Calculated results with some random noise added

{"compound": "θ-Al2O3", "system": "F_O-V_O complex", "method": "approximate HSE06", "ε(+1/0) referenced to the valence band edge [eV]": 5.72}
{"compound": "HfO2", "space_group": "Pca21", "system": "C at a site normally held by O and Zr substituting for Hf side by side", "method": "approximate HSE06", "remark": "C_O–Zr_Hf(+6) has rearranged away from the named sites; the host may rearrange around C_O–Zr_Hf(+6); C_O–Zr_Hf(+6) may not be converged; the host may rearrange around C_O–Zr_Hf(+4); C_O–Zr_Hf(+4) may not be converged", "+6/+4 level relative to the VBM [eV]": 2.62}
{"compound": "2H-WSe2", "system": "N_Se-V_W complex", "method": "approximate HSE06", "binding energy of the complex formed via N_Se(-1) + v_W(0) → N_Se–v_W(-1) [eV]": -0.24}
{"compound": "rhombohedral LaAlO3", "system": "Sr_La-Sr_La complex", "method": "approximate HSE06", "remark": "the host may rearrange around Sr_La–Sr_La(+1)", "fixed-charge binding energy for Sr_La(0) + Sr_La(+1) → Sr_La–Sr_La(+1) [eV]": 0.19}
{"compound": "silicon", "system": "nearest-neighbour configuration of an interstitial C atom and Ge at a site normally held by Si", "method": "approximate HSE06", "binding energy (positive if they attract) (Ge_Si(0) + C_i(+1) → Ge_Si–C_i(+1)) [eV]": 0.06}
{"compound": "w-AlN", "system": "single N vacancy paired with Si occupying one Al site at nearest-neighbour distance", "method": "approximate HSE06", "binding energy associated with Si_Al(-1) + v_N(-2) → Si_Al–v_N(-3) [eV]": 2.5}
{"compound": "4H-SiC", "system": "complex of magnesium on the silicon site and interstitial oxygen", "method": "approximate HSE06", "binding energy for Mg_Si(0) + O_i(+1) → Mg_Si–O_i(+1) [eV]": 1.72}
{"compound": "rock-salt MgO", "system": "missing O atom beside a Li_Mg substitution", "method": "approximate HSE06", "energy released by the reaction Li_Mg(-1) + v_O(+2) → Li_Mg–v_O(+1) [eV]": 1.07}
{"compound": "GaN", "space_group": "P63mc", "system": "Zr migration by the interstitial mechanism, wurtzite, charge +2", "method": "approximate HSE06", "long-range migration barrier (within the (0 0 1) plane) [eV]": 1.62}
{"compound": "zinc-blende SiGe", "system": "As replacing a Si atom next to substitutional B on the Si sublattice, an ordered alloy", "method": "approximate HSE06", "remark": "As_Si–B_Si(0) can rearrange into a lower defect; B_Si(-1) can rearrange into a lower defect", "Fermi-level-dependent binding energy at mid-gap [eV]": 0.42}
{"compound": "ZnTe", "space_group": "F-43m", "system": "Se(Te) diffusing via V(Te) in the 0 charge state, zinc-blende", "method": "approximate r2SCAN", "long-range migration barrier (in all three dimensions) [eV]": 2.26}
{"compound": "Hf0.5Zr0.5O2 in hafnia's polar orthorhombic form, with Hf and Zr in alternate (001) planes", "system": "Al_Zr-La_Hf pair", "method": "approximate HSE06", "remark": "the host may rearrange around Al_Zr–La_Hf(0)", "0/-2 level, VBM-referenced [eV]": 1.21}